Properties predicted by machine learning for real and hypothetical materials.

monoclinic Tl2Ni2TeO6 (space group C2/m) was studied in ML-r²SCAN+U, where its energy difference from the first conduction band to the next with the same spin equals 0.76 eV.
Ba2PMoO6 (space group Fm-3m) was studied in ML-r²SCAN+U, where its energy difference from the first conduction band to the next with the same spin equals 0.46 eV.
Ni3PtO2(GaO3)2 (space group C2/m) was studied in ML-r²SCAN+U, where its energy difference from the first conduction band to the next with the same spin equals 0.19 eV.
triclinic Na4IrH5 (space group P-1) was studied in ML-DFT-r2SCAN, where its energy difference from the first conduction band to the next with the same spin equals 0.28 eV.
monoclinic Na3VBr6 (space group P21/c) was studied in ML-r²SCAN+U, where its energy difference from the first conduction band to the next with the same spin equals 0.00 eV.
Within ML-r²SCAN+U, Cs3MoF8 (space group P-1) is found to have an energy difference from the first conduction band to the next with the same spin of 0.16 eV.
monoclinic AuU(SbO4)2 (space group C2/m) was studied in ML-r²SCAN+U, where its energy difference from the first conduction band to the next with the same spin equals 0.41 eV.
Within ML-r²SCAN+U, monoclinic CaBiMnLuO6 (space group Pc) is found to have an energy difference from the first conduction band to the next with the same spin of 0.03 eV.
Within ML-DFT-r2SCAN, triclinic K2RbPuF6 (space group P1) is found to have an energy difference from the first conduction band to the next with the same spin of 0.05 eV.
Within ML-r²SCAN+rVV10, orthorhombic Cs2CuMnS4 (space group Fddd) is found to have an energy difference from the first conduction band to the next with the same spin of 0.01 eV.
orthorhombic NaCrMo2O8 (space group P2221) was studied in ML-r²SCAN+U, where its energy difference from the first conduction band to the next with the same spin equals 0.01 eV.
GdInFe2F12 (space group Cm) was studied in ML-r²SCAN+U, where its energy difference from the first conduction band to the next with the same spin equals 0.02 eV.
Within ML-r²SCAN+rVV10, triclinic Se7Li8MnN4O3 (space group P-1) is found to have an energy difference from the first conduction band to the next with the same spin of 0.09 eV.
Rb2RuTe3O12 (space group R-3m) was studied in ML-DFT-r2SCAN, where its energy difference from the first conduction band to the next with the same spin equals 0.05 eV.
Within ML-r²SCAN+rVV10, monoclinic GdBiBr6 (space group C2) is found to have an energy difference from the first conduction band to the next with the same spin of 0.01 eV.
Within ML-r²SCAN+U, monoclinic K4U3C4O17 (space group C2/m) is found to have an energy difference from the first conduction band to the next with the same spin of 0.02 eV.